ML-r²SCAN+rVV10 with HSE06 band edges predicts that Ag-site Si in Ag5CsTe3 in P4_2/mnm (growth conditions most conducive to defect formation) (remark: further charges may be stable) has a formation energy with Fermi level in mid gap of 1.2 eV. ML-r²SCAN+rVV10 with HSE06 band edges predicts that Te-site Fe in α-GaGeTe (growth conditions most conducive to defect formation) (remark: further charges may be stable) has a formation energy with Fermi level in mid gap of 1.9 eV. an ML model of the study of a defect (r²SCAN+rVV10, against HSE06's band edges) predicts that the Be interstitial in BaTe in P3_221 (remark: further charges may be stable) has a defect's formation energy in mid-gap, under the growth that favours it of 1.8 eV. ML-r²SCAN+rVV10 with HSE06 band edges gives Mg-site Li in HgMgTe2 in I-42d (growth conditions most conducive to defect formation) (remark: further charges may be stable) a formation energy with Fermi level in mid gap of 0.2 eV. an ML model of the study of a defect (r²SCAN, against HSE06's band edges, with one trapped carrier's self-interaction removed) predicts that Al-site Si in AlGa3N4 in Pm (remark: further charges may be stable) has a defect's formation energy in mid-gap, under the growth that favours it of -0.4 eV. ML-r²SCAN with HSE06 band edges predicts that interstitial Ti in La6O25Ti7Zr in Fd-3m (growth conditions most conducive to defect formation) (remark: further charges may be stable) has a formation energy with Fermi level in mid gap of -2.7 eV. ML-r²SCAN with HSE06 band edges predicts that Cr-site vanadium in CrO16Sn7 in Immm (growth conditions most conducive to defect formation) (remark: further charges may be stable) has a formation energy with Fermi level in mid gap of 0.2 eV. ML-r²SCAN with HSE06 band edges predicts that interstitial Se in MgSe in P-43m (growth conditions most conducive to defect formation) (remark: further charges may be stable) has a formation energy with Fermi level in mid gap of 1.5 eV. ML-r²SCAN with HSE06 band edges predicts that a N antisite on the C site in C6H11NO3 in P2_1 (growth conditions most conducive to defect formation) (remark: further charges may be stable) has a formation energy with Fermi level in mid gap of 1.7 eV. an ML model of the study of a defect (r²SCAN+rVV10, against HSE06's band edges) gives the Pd interstitial in S9Sb8Se3 in P-1 (remark: further charges may be stable) a defect's formation energy in mid-gap, under the growth that favours it of 0.9 eV. ML-r²SCAN with HSE06 band edges predicts that Mg vacancy in Mg3O(SO4)2 in P21/m (in the growth that favours it most) (remark: further charges may be stable) has a formation energy with Fermi level in mid gap of 0.4 eV. ML-r²SCAN with HSE06 band edges gives Ga-site Al in GaLaO3 in R-3c (growth conditions most conducive to defect formation) (remark: further charges may be stable) a formation energy with Fermi level in mid gap of 0.0 eV.